# Learned estimates of DFT results

formula; space group; system; theory; remark; result
Co₃Sn₂Ti₂; #115; -; ML-r²SCAN; -; interband part of Im ε(ω) at a photon energy of 5 eV 8.7
C₂O₃ (011̄2); #148; from the bulk band edges; ML-r²SCAN; -; electron affinity (EA) 3.40 eV
BeAl₂O₄(100) with a CaCO₃(101̄1) overlayer; -; -; ML-r²SCAN+rVV10; -; interfacial dipole -0.52 eV
CdHK₂Sb; #11; -; ML-r²SCAN + spin-orbit coupling; -; r2SCAN gap with SOC 1.55 eV
Ca8YGe3O12; P212121; -; ML-r²SCAN; -; 66 component of the elastic stiffness tensor in Voigt notation 52.6 GPa
Bi₂Cr₆Rh; #189; -; ML-r²SCAN; -; largest sphere-integrated spin magnetisation 3.35 Bohr magnetons
Cu₂O₅P; #7; temperature: 300 K; ML-r²SCAN+U; -; median phonon mean free path for heat conduction 13.3 nm
NbSb₂(201̄) with a Na(100) overlayer; -; -; ML-r²SCAN+rVV10; -; contact potential difference Φ(Na) − Φ(NbSb₂) -2.32 eV
SrMg2N2; P-3m1; S on N's site, in the growth that favours it most; ML-r²SCAN with HSE06 band edges; further charges may be stable; defect formation energy at the valence band maximum (q = +1) 0.18 eV
GaIn₆Y; #123; -; ML-r²SCAN; probably metallic, and in good metals electrons carry most of the heat; glass limit of κ_lat 0.366 W m⁻¹ K⁻¹
Ag₂AsF₁₄Te; #2; -; ML-HSE; -; sub-bandgap reflectance 0.0652
PSe3V; P21; -; ML-r²SCAN+rVV10 shifted to the HSE06 gap; -; RI at 589 nm 3.40
MgSe₄Zn₃; #215; -; ML-r²SCAN; -; phonon contribution to the Helmholtz free energy (T = 50 K) 29.6 meV/atom
O₆Si₂SnSr; #63; -; ML-r²SCAN; -; e⁻ polaron binding energy 179 meV
Sr2AgGa3; Pmm2; -; ML-r²SCAN+rVV10; -; cohesive energy Ec 3.16 eV per atom
CaIn₄Sb₄Se; #160; -; ML-r²SCAN+rVV10; -; phonon contribution to the Helmholtz free energy (T = 298 K) -55 meV/atom
RhSi₂Sr; #11; -; ML-r²SCAN; -; cohesive energy Ec 4.93 eV per atom
AuCu3 on InGaAs2(001); -; -; ML-r²SCAN with HSE06 band edges; this method failed a lab check; p-type Schottky barrier 0.48 eV
Cu₃O₂Zr; #164; -; ML-r²SCAN; -; lowest principal unscreened plasma frequency 1.42 eV
Cu12Al11Ga; P4/mmm; -; ML-r²SCAN; -; magnetization M 0.000 μB/atom
AuBa₄In; #11; -; ML-r²SCAN; -; ε1 at 633 nm -5.1
Ti₂GaC(0001) with a Nb₃Pt(111) overlayer; -; -; ML-r²SCAN+rVV10; -; contact potential difference Φ(Nb₃Pt) − Φ(Ti₂GaC) -0.64 eV
ZnPd5Si; P4/mmm; -; ML-r²SCAN; probably metallic, and in good metals electrons carry most of the heat; glass limit of κ_lat 0.87 W m⁻¹ K⁻¹
Co₃Si₅Zr₂; #139; -; ML-r²SCAN; -; SOC-corrected formation energy -0.71 eV per atom